Calculated results with some random noise added

Calculations on a nearest-neighbor pair of nitrogen at an oxygen site and substitutional fluorine on the oxygen sublattice in HfO2 (space group Pca21) with approximate HSE06 yield a complex binding energy, F_O(+1) + N_O(-1) → F_O–N_O(0) of 0.56 eV.
With approximate HSE06, we obtain for Mn on Ga's site in wurtzite GaN (space group P63mc) a ε(+2/+1) − E_V of 0.7 eV.
With approximate HSE06, we obtain for Hf replacing a Si atom paired with P substituting for Si in β-Si3N4 (remark: some electrons of Hf_Si(-2) may be the host's own) a binding energy associated with Hf_Si(-2) + P_Si(-1) → Hf_Si–P_Si(-3) of 1.27 eV.
With approximate HSE06, we obtain for interstitial H and La on the Ca sublattice side by side in fluorite CaF2 a binding energy (positive if they attract) (between neutral defects) of 3.52 eV.
Calculations on a nearest-neighbor pair of Mg at a Si site and substitutional B on the Si sublattice in 4H-SiC with approximate HSE06 (remark: B_Si–Mg_Si can rearrange into a lower defect) yield a transition level above valence band (-1/-2) of 1.65 eV.
With approximate r2SCAN, we obtain for Ca in interstitial configuration in the +2 charge state in InGaZnO4 (space group P2/m) (ordered crystalline) a diffusion barrier (along [0 1 0]) of 1.42 eV.
With approximate HSE06, we obtain for Al substituting for Si paired with F substituting for O in α-quartz SiO2 a binding energy at E_F = the conduction band's bottom of -1.18 eV.
With approximate HSE06, we obtain for the nearest-neighbour configuration of one Si atom in an interstitial position and P at a site normally held by Si in silicon (remark: P_Si–Si_i(0) has rearranged away from the named sites) an energy lowering upon pairing, P_Si(+1) + Si_i(-1) → P_Si–Si_i(0) of 1.25 eV.
With approximate HSE06, we obtain for the 1NN complex of an extra O atom between lattice sites with a single W atom replacing Hf in HfZrO4 (space group Pc) (an ordered alloy) a transition level above valence band (+2/0) of 2.24 eV.